Estimates for ideal, clean interfaces

{"compound": "Fm-3m Ir(100) on P4/mmm MnIr(110)", "method": "estimated r2SCAN+rVV10", "work of interfacial separation [J m-2]": 5.66}
{"compound": "film of CsCl-type TbZn(110) on cubic HfB12(110)", "method": "estimated r2SCAN+rVV10", "work of interfacial separation [J m-2]": 3.74}
{"compound": "film of trigonal BaZnO2(01-12) on brownmillerite Ba2In2O5(100)", "method": "estimated r2SCAN+rVV10", "work of interfacial separation [J m-2]": 2.11}
{"compound": "film of fcc Pb(100) on bcc W(100)", "method": "estimated r2SCAN+rVV10", "work of interfacial separation [J m-2]": 2.78}
{"compound": "Bi(0001)/LaGaO3(010) (orthorhombic perovskite type) stack", "method": "estimated r2SCAN+rVV10", "remark": "this method failed a lab check: a work of adhesion's change between two substrates", "work of separation (WoS) [J m-2]": 1}
{"compound": "P63/mmc NiSb(10-11) on Fm-3m Ir(110)", "method": "estimated r2SCAN+rVV10", "work of interfacial separation [J m-2]": 4.04}
{"compound": "film of TaN(10-10) (P-6m2) on body-centered tetragonal In(101)", "method": "estimated r2SCAN+rVV10", "work of interfacial separation [J m-2]": 0.98}
{"compound": "P6/mmm TaB2(0001) on Fd-3m LaPt2(110)", "method": "estimated r2SCAN+rVV10", "work of interfacial separation [J m-2]": 4.19}
{"compound": "film of trigonal PtS2(0001) on hexagonal GaN(0001)B", "method": "estimated r2SCAN+rVV10", "work of interfacial separation [J m-2]": 0.75}
{"compound": "film of β-K2SO4(100) on orthorhombic Ge2ON2(110)", "method": "estimated r2SCAN+rVV10", "work of interfacial separation [J m-2]": 0.96}
{"compound": "film of body-centered tetragonal In(001) on tetragonal TiAl3(101)", "method": "estimated r2SCAN+rVV10", "work of interfacial separation [J m-2]": 2.22}
{"compound": "film of mullite-type Bi2Al4O9(100) on orthorhombic Sb2Se3(100)", "method": "estimated r2SCAN+rVV10", "work of interfacial separation [J m-2]": 0.34}
{"compound": "Fm-3m YSe(100) on C2/m As2Te3(100)", "method": "estimated r2SCAN+rVV10", "remark": "this method failed a lab check: work of separation", "work of interfacial separation [J m-2]": 0.53}
{"compound": "R-3m PtCoO2(0001) on P63/mmc MgMoN2(0001)", "method": "estimated r2SCAN+rVV10", "remark": "this method failed a lab check: work of separation", "work of interfacial separation [J m-2]": 4.64}
{"compound": "film of fcc Co(111) on B2 TiRe(110)", "method": "estimated r2SCAN+rVV10", "work of interfacial separation [J m-2]": 5.15}
{"compound": "film of orthorhombic IrGe(011) on hexagonal Sr(10-10)", "method": "estimated r2SCAN+rVV10", "work of interfacial separation [J m-2]": 2.46}